* Ir2YGa (space group P4/mmm): ML-r2SCAN modulus of elasticity in shear 62 GPa
* NiSi₂(110)/1L-SnS junction: ML-r2SCAN+rVV10 with HSE06 band edges (remark: this method failed a lab check) barrier height Φ_Bn 1.14 eV
* Sr₂SnB₆Te₄S₈ (space group P-1): ML-r2SCAN heat of formation -0.75 eV atom⁻¹
* Na₂GeI₆ (space group Fm-3m): ML-HSE06 estimated bandgap energy 0.32 eV
* LaBiSnS5 (space group Pmc21): ML-HSE06 estimated bandgap energy 0.98 eV
* Li₇Ti₅O₁₂ (space group C2/m), neutral missing oxygen atom, O-rich conditions: ML-r2SCAN formation energy E_f 6.23 eV
* NaPr₂PW₃O₁₅ (space group P2₁/c): ML-r2SCAN bulk modulus B_0 70 GPa
* Sc₂Pt/H-terminated diamond(111) Schottky junction: ML-r2SCAN with HSE06 band edges (remark: this method failed a lab check) barrier height Φ_Bn 4.27 eV
* Ce₂I₅Cl (space group Pm): ML-r2SCAN+U estimated bandgap energy 1.67 eV
* RhTe₂/1L-α-In₂Se₃ (tetrahedral In down) junction: ML-r2SCAN+rVV10 with HSE06 band edges (remark: this method failed a lab check) barrier height Φ_Bn 0.99 eV
* GaAs0.3125P0.6875/ZnSe on AlAs0.3125P0.6875(001): ML-HSE06 + SOC (remark: this method failed a lab check) valence band step from ZnSe to GaAs₀.₃₁₂₅P₀.₆₈₇₅ 0.52 eV
* CoMnO3 (space group R-3), interstitial Co, in the growth that favours it most: ML-r2SCAN with HSE06 band edges (remark: further charges may be stable) defect formation energy at mid-gap 2.18 eV